| Crystal | Symmetry | System | Theory | Remark | Result |
|---|---|---|---|---|---|
| Nb2Bi4O11 | P-1, No. 2 | Pb substitutional on Bi, at the chemical potential limit most favorable to the defect | ML-r²SCAN with HSE06 band edges | further charges may be stable | midgap formation energy 0.19 eV |
| SmKTe2 | R-3m, No. 166 | F substitutional on Te | an ML model of the study of a defect (r²SCAN+rVV10, against HSE06's band edges, with one trapped carrier's self-interaction removed) | further charges may be stable | E_f(defect) at EF = (EV + EC)/2 for the most favorable chemical potentials 0.48 eV |
| Be4CdTe5 | I-4m2, No. 119 | Li substitutional on Cd | an ML model of the study of a defect (r²SCAN+rVV10, against HSE06's band edges, with one trapped carrier's self-interaction removed) | further charges may be stable | E_f(defect) at EF = (EV + EC)/2 for the most favorable chemical potentials -0.61 eV |
| SnBeAg2Se4 | I-42m, No. 121 | Cu substitutional on Be, at the chemical potential limit most favorable to the defect | ML-r²SCAN+rVV10 with HSE06 band edges | further charges may be stable | midgap formation energy 0.13 eV |
| ordered Sr0.75Ca0.25MgSi | P3m1, No. 156 | interstitial Si, at the chemical potential limit most favorable to the defect | ML-r²SCAN with HSE06 band edges | further charges may be stable | midgap formation energy 1.80 eV |
| Mo2Zn2Y4Se5S8 | P3m1, No. 156 | interstitial S, at the chemical potential limit most favorable to the defect | ML-r²SCAN with HSE06 band edges | further charges may be stable | midgap formation energy 1.38 eV |
| ordered Mg0.25Hg0.75S | Imm2, No. 44 | Cu interstitial | an ML model of the study of a defect (r²SCAN+rVV10, against HSE06's band edges) | further charges may be stable | E_f(defect) at EF = (EV + EC)/2 for the most favorable chemical potentials 0.25 eV |
| YBS3O12 | C2/c, No. 15 | Br substitutional on O, at the chemical potential limit most favorable to the defect | ML-r²SCAN with HSE06 band edges | further charges may be stable | midgap formation energy 2.59 eV |